Rough figures, taken from calculations and perturbed at random.

Next is a Ru (20-21) GB whose interstitial sites 1 and 2 are occupied by S and O solutes respectively, where approximate r2SCAN meta-GGA puts the ΔE_seg per defect at -1.83 eV.
For reference, the approximate r2SCAN meta-GGA ΔE_seg per defect for a (10-13) ruthenium grain boundary with one atom removed from a large-volume site and one from a small-volume site per 2-fold cell is about -0.25 eV.
When the Ru (10-12) GB with C_i (site 1) + V_Ru (loose site) in a 2× cell is treated with approximate r2SCAN meta-GGA, the ΔE_seg per defect is -0.74 eV.
The ΔE_seg per defect that approximate r2SCAN meta-GGA assigns to the Cu Σ3(111) grain boundary (structure 2, 6-fold supercell) with C at interstitial site 1 is -0.6 eV.
The ΔE_seg per defect obtained with approximate r2SCAN meta-GGA for Rh Σ11(332) GB + C (interstitial, site 1) is -0.40 eV.
When a Σ11(113) grain boundary in Rh with C in hole 1 is treated with approximate r2SCAN meta-GGA, the ΔE_seg per defect is about -0.32 eV.
Method: approximate r2SCAN meta-GGA; property: ΔE_seg per defect; structure: a (10-14) GB in Ru with F substituting for Ru at the site of small Voronoi volume; value: -2.45 eV.
In this work, the ΔE_seg per defect for a Σ17(410) grain boundary in Ir, second form, with S in hole 1 and N for its roomy atom, in a 2-fold cell at the approximate r2SCAN (VASP, on a learned potential's structure, cutoff ev: 450, mesh ang: 24) level is about -2.16 eV.
For Mo Σ11(113) GB + C (interstitial, site 2), the ΔE_seg per defect expected from approximate r2SCAN (VASP, on a learned potential's structure, coarse mesh) is -1.69 eV.
The approximate r2SCAN (VASP, on a learned potential's structure, cutoff ev: 450, mesh ang: 32) number for the ΔE_seg per defect of Ir Σ11(113) GB + H (interstitial, site 1) is about -0.24 eV.
